Approximate values from a learned model.

Formula	Space group	Functional	Remark	Highest zone-center phonon [cm-1]
AgFeO$_4$Se	P1, triclinic	ML-r2SCAN+U	without LO-TO splitting	787
beryllium silicon nitride (BeSiN$_2$)	Pbca, orthorhombic	ML-r2SCAN meta-GGA	without LO-TO splitting	1034
BaCuO$_6$PuY	P2$_1$/c, monoclinic	ML-r2SCAN meta-GGA	without LO-TO splitting	659
Ba7V(BO3)6	R-3	ML-r2SCAN meta-GGA	without LO-TO splitting	1309
Li$_3$Sb$_3$SeSnTe$_6$	R3, rhombohedral	ML-r2SCAN meta-GGA	without LO-TO splitting	277
CoH$_4$K	Pnma, orthorhombic	ML-r2SCAN meta-GGA	without LO-TO splitting	1998
NpRb$_2$Sc$_2$Te$_6$	P1, triclinic	ML-r2SCAN+rVV10	without LO-TO splitting	225
K$_4$LiNaP$_{18}$	P1, triclinic	ML-r2SCANh	without LO-TO splitting	523
potassium bromide (KBr)	Fm$\bar{3}$m, cubic	ML-r2SCAN+rVV10	without LO-TO splitting	121
lithium tetrabromoaluminate	P-42c	ML-r2SCAN+rVV10	without LO-TO splitting	447
Cl$_{30}$Cs$_4$K$_6$W$_5$	C2/m, monoclinic	ML-r2SCAN+U+rVV10	without LO-TO splitting	360
cadmium germanium arsenide (CdGeAs$_2$)	Pna2$_1$, orthorhombic	ML-r2SCANh	without LO-TO splitting	273